Rough figures, taken from calculations and perturbed at random

- α-Al2O3, complex of Ga at an Al site and a vacancy on the Al site: approximate HSE06 (remark: Ga_Al–v_Al can rearrange into a lower defect; v_Al can rearrange into a lower defect) energy lowering upon pairing, Ga_Al(0) + v_Al(-1) → Ga_Al–v_Al(-1) 0.01 eV